Estimates from a network trained on simulations for real and hypothetical materials (not simulated directly).

When CsNaSr$_4$Np$_2$O$_{10}$ (space group P$\bar{3}$m1) is calculated with ML-r2SCAN shifted to the HSE06 gap, the zero-frequency electronic refractive index is 1.87.

We ran ML-r2SCAN meta-GGA on MoInRh4Ga2 (space group P4/mmm) and found that its interband ε$_2$ averaged over 800–2500 nm is 34.6.